Crystal & Symmetry & Functional & Remark & Estimated band gap [eV] \\
\hline
HoB$_{2}$PdCN & Imm2, no. 44 & ML-r2SCAN & 4f levels left out & 0.00 \\
Sc$_{6}$Te$_{2}$Hf & Pnma, no. 62 & ML-r2SCAN+rVV10 & - & 0.00 \\
Nb$_{2}$CdSe$_{4}$ & F-43m, no. 216 & ML-r2SCAN+rVV10 & - & 0.09 \\
MoTa$_{4}$Si$_{3}$ & Pmmm, no. 47 & ML-r2SCAN & - & 0.00 \\
CrN$_{2}$O$_{7}$ & P-1, no. 2 & ML-r2SCAN+U+rVV10 & - & 1.05 \\
Tl$_{6}$Ce$_{6}$La$_{2}$SrK$_{3}$Se$_{18}$ & C2/m, no. 12 & ML-r2SCAN+rVV10 & - & 0.00 \\
Ga3TiCN3 & Pm & ML-r2SCAN+rVV10 & - & 2.42 \\
O18F12N2NiS2 & Pm & ML-r2SCAN+rVV10 & - & 1.60 \\
BaSr5Mg4 & P-4m2 & ML-r2SCAN & - & 0.00 \\
Sn$_{8}$Bi$_{7}$BO$_{28}$ & C2, no. 5 & ML-r2SCANh & - & 3.62 \\
CsPbBrCl2 & P4/mbm & ML-r2SCAN+rVV10 & - & 2.12 \\
AlPaBr8 & Pm & ML-rev-vdW-DF2 & - & 1.57 \\
SnRuLaCa & Pnma, no. 62 & ML-r2SCAN & - & 0.00 \\
Au$_{4}$Fe$_{4}$Ni$_{5}$ & I4/m, no. 87 & ML-r2SCAN & - & 0.00 \\
Ba2HfTcO6 & Fm-3m & ML-r2SCAN & - & 1.27 \\
GaAu$_{14}$Mg & P4/mmm, no. 123 & ML-r2SCAN & - & 0.00 \\